Machine-learning estimates for known or invented materials (not calculations).

melt-quenched amorphous As–Se–S (37 at.% As, 56 at.% Se and 7 at.% S) by ML-r2SCAN+rVV10 (remark: a learned potential made the glass) -> density 4.3 g cm⁻³
SrCa2GeS4 in Cm, #8 by ML-r2SCAN -> predicted band-gap energy 1.4 eV
TiN on CdTe(001) by ML-r2SCAN -> interfacial energy γ 1.4 J/m²
I41/a BaAu2O4(112) on F-43m GaP(110) by ML-r2SCAN+rVV10 (remark: this method failed a lab check) -> interface separation energy 2.3 J/m²
CaC2O2N2 in R3c, #161 by ML-r2SCAN+rVV10 -> me* 4 m0
Si8H7BrO in Pm, #6 by ML-HSE06 -> predicted band-gap energy 2.7 eV
Mg2ZnO in Cmcm, #63 by ML-r2SCAN, quasi-harmonic to first order -> direction-averaged linear expansion coefficient αL(300 K) computed with the r2SCAN functional 18 ppm/K
Pd(111)/ML PbI2 by ML-r2SCAN+rVV10 -> work of separation without relaxation 1.1 J/m²
HfZrO4 in P21/c, #14, (001) surface by ML-PBEsol -> IP 7.0 eV
PbIr electrode on amorphous HfO2 by ML-r2SCAN (remark: a learned potential made the glass; this method failed a lab check) -> effective work function of the metal on the dielectric 4.2 eV
K2TcCl6 in Fm-3m by ML-r2SCAN+rVV10 -> hole effective mass 2.4 m0
K2Sm2Ge2S7 in P42/mcm, #132, (102) surface, from the bulk band edges by ML-r2SCAN+rVV10 (remark: 4f levels left out) -> IP 5.0 eV
CaTi4O9 in P4/n, #85, calcium vacancy hopping, ion charge: 2, path: the easiest by ML-HSE06 on a learned potential's paths -> migration barrier 3.4 eV
YAuSiTe3 in P21/m, #11 by ML-r2SCAN+rVV10 -> formation enthalpy -0.6 eV/atom
BaCaS2 in P-43n, #218, (110) surface, from the bulk band edges by ML-r2SCAN+rVV10 -> IP 4.6 eV
crystalline MoTa electrode on amorphous Al2O3 by ML-r2SCAN (remark: a learned potential made the glass; this method failed a lab check) -> effective work function of the metal on the dielectric 4.2 eV
ZrZn on CdS(0001) by ML-r2SCAN -> interfacial energy γ -0.9 J/m²
ThO2 in Pnma, #62 by ML-r2SCAN -> bulk modulus K 185 GPa
NaTl3W2O8 in P-3m1, #164 by ML-r2SCAN -> bulk modulus K 30 GPa
cubic CaO(100) on a cubic ZrO2(111) substrate by ML-r2SCAN+rVV10 with HSE06 band edges -> valence band step from ZrO2 to CaO 1.2 eV
Cd0.4375Hg0.5625Te/Hg0.5Cd0.5S0.125Te0.875 interface on CdTe(001) by ML-HSE06+SOC (remark: this method failed a lab check) -> conduction band step from Hg0.5625Cd0.4375Te to Hg0.5Cd0.5S0.125Te0.875 0.0 eV
melt-quenched amorphous titanium tin germanium oxide (Sn/(Ti+Sn+Ge) = 0.13, Ge/(Ti+Sn+Ge) = 0.12) by ML-r2SCAN+rVV10 (remark: a learned potential made the glass) -> density 4.3 g cm⁻³
LuRuAs2 in Immm, #71, (001) surface by ML-r2SCAN -> workfunction 3.3 eV
Ca2PdPtZn in Imm2, #44, pair of Ca_Zn and Zn_Ca antisite defects, charge: 0 by ML-r2SCAN -> defect formation energy E_form of a closely spaced antisite pair 1.7 eV